Estimates for ideal, clean interfaces

* P42/mnm MoO2(100) on P63/mmc Nb2AlC(0001): ML-estimated r2SCAN+rVV10 ideal work of separation 3.6 J m-2
* Pnma ZrPtGe(001) on P63/mmc Er(10-11): ML-estimated r2SCAN+rVV10 ideal work of separation 3.6 J m-2
* tetragonal Ag2BaGeS4 (001)/orthorhombic CaSO4 (010): ML-estimated r2SCAN+rVV10 ideal work of separation 0.6 J m-2
* hexagonal MoN (11-20)/cubic Mg2GeO4 (111): ML-estimated r2SCAN+rVV10 (remark: this method failed a lab check: work of separation) ideal work of separation 2.7 J m-2
* cubic ScPt (110)/tetragonal MgGeAs2 (001): ML-estimated r2SCAN+rVV10 (remark: this method failed a lab check: work of separation) ideal work of separation 1.9 J m-2
* tetragonal Mo2N (001)/orthorhombic SiSe2 (010): ML-estimated r2SCAN+rVV10 (remark: this method failed a lab check: work of separation) ideal work of separation 1.8 J m-2
* film of V (110) on M′-fergusonite-structured YTaO4 (−111): ML-estimated r2SCAN+rVV10 (remark: this method failed a lab check: a work of adhesion's change between two substrates) ideal work of separation 2.2 J m-2
* orthorhombic V2MoO8 (010)/cubic SnTe (110): ML-estimated r2SCAN+rVV10 ideal work of separation 1 J m-2
* film of Au (001) on MnP-structured PdSi (111): ML-estimated r2SCAN+rVV10 (remark: this method has passed no lab check, and failed one on pairs that react) ideal work of separation 2.4 J m-2
* tetragonal CoPt (100)/hexagonal Hf5Ge3 (10-10): ML-estimated r2SCAN+rVV10 ideal work of separation 4.7 J m-2
* orthorhombic CaAg (010)/tetragonal Ta2Ni (101): ML-estimated r2SCAN+rVV10 ideal work of separation 2.3 J m-2
* P42/mnm MgSb2O6(100) on R-3m NaInSe2(10-14): ML-estimated r2SCAN+rVV10 ideal work of separation 0.4 J m-2